Estimated by a model fitted to DFT

Task: estimate the ML-estimated r2SCAN+rVV10 result for P213 PtAl(110) on Fm-3m Co2FeAl(110).
Answer: ideal work of separation 3.48 J/m2

Q: What does ML-estimated r2SCAN+rVV10 give for cubic ScAl<sub>3</sub>(111) on cubic Ag(110)?
A: The ideal work of separation is 2.05 J/m2.

Task: estimate the ML-estimated r2SCAN+rVV10 result for Zn(0001) on ZnF2(110) (rutile structure) (remark: this method failed a lab check: a work of adhesion's change between two substrates).
Answer: ideal work of separation 0.5 J/m2

Task: estimate the ML-estimated r2SCAN+rVV10 result for Fd-3m LaMg2(110) on Fm-3m Cu(111).
Answer: ideal work of separation 2.44 J/m2

Q: What does ML-estimated r2SCAN+rVV10 give for W(100) (Pm-3n) on cubic ScS(100)?
A: The ideal work of separation is 3.43 J/m2.

Q: What does ML-estimated r2SCAN+rVV10 give for orthorhombic ZrGe<sub>2</sub>(010) on trigonal BeF<sub>2</sub>(10-10) (remark: this method failed a lab check: work of separation)?
A: The ideal work of separation is 0.68 J/m2.

Task: estimate the ML-estimated r2SCAN+rVV10 result for tetragonal ZnGa<sub>2</sub>Se<sub>4</sub>(100) on cubic ZnS(110).
Answer: ideal work of separation 0.19 J/m2

Q: What does ML-estimated r2SCAN+rVV10 give for orthorhombic AlO<sub>2</sub>H(100) on tetragonal Na<sub>2</sub>HgO<sub>2</sub>(110)?
A: The ideal work of separation is 0.55 J/m2.

Q: What does ML-estimated r2SCAN+rVV10 give for P6/mmm ThIr5(10-10) on P-3m1 MgBr2(0001) (remark: this method failed a lab check: work of separation)?
A: The ideal work of separation is 0.51 J/m2.

Task: estimate the ML-estimated r2SCAN+rVV10 result for orthorhombic Pd<sub>3</sub>Te<sub>2</sub>(010) on cubic InTe(111).
Answer: ideal work of separation 1.53 J/m2

Task: estimate the ML-estimated r2SCAN+rVV10 result for hexagonal Nd(0001) on rhombohedral RbLaO<sub>2</sub>(0001) (remark: this method failed a lab check: work of separation).
Answer: ideal work of separation 0.26 J/m2

Task: estimate the ML-estimated r2SCAN+rVV10 result for hexagonal NdGa<sub>2</sub>(0001) on cubic BeSe(111)A (remark: this method failed a lab check: work of separation).
Answer: ideal work of separation 1.9 J/m2